Estimates, from a fitted model

# ML-estimated longitudinal sound velocity [km/sec]; ML-estimated Debye temperature [K]; ML-estimated compression modulus [GPa]; ML-estimated polycrystalline Young's modulus [GPa]
ScMoCo is 5.4 325 150 124
P4₃2₁2 Ge₀.₀₈Si₀.₉₂O₂ is 5.2 519 19 71
ordered Al₀.₁₂₅Ga₀.₈₇₅As (F-43m) is 5.0 341 75 109
YbCuSb is 3.7 236 65 90
Li2S0.91Se0.09 is 6.6 550 40 74
Eu0.92Co4Sb3.7Ge8.3 is 4.9 339 110 158
Ca₂.₉₉Mg₀.₀₁Fe₁.₉₂Ga₀.₀₈Si₃O₁₂ is 8 722 160 219
TiFe₂Cl₈ is 3.3 197 16 23.7
C2/c Sm₆Cr₁₀O₃₉ is 4.6 326 56 63
Ce₀.₈₅Er₀.₁₅B₆.₂ is 8 661 170 270
Zr₂N is 6.3 417 160 220
Al₅In₃O₁₈Te₃ is 5.4 411 90 119
Ti₀.₉₆Nb₀.₀₄ is 5.8 376 100 112
Sr₂HgSb₂ is 3.3 187 39 52
CaBa2Sb2 is 3.3 175 29 40.3
InSnSe3 is 3.0 173 34 38.4
Ga0.1Al0.9 is 6.1 406 76 85
F-43m TiBeSb is 5.5 372 100 146
CrNiSb is 4.8 326 110 137
I-4m2 KBaTe2 is 2.9 152 22 29.3
Lu₀.₂Y₀.₈ is 3.8 214 42 63
EuHO is 4.2 309 56 86
KEuFe₄Sb₄ is 3.4 214 42 63
SrFe₁.₁₅Ni₀.₈₅As₂ is 4.2 245 60 84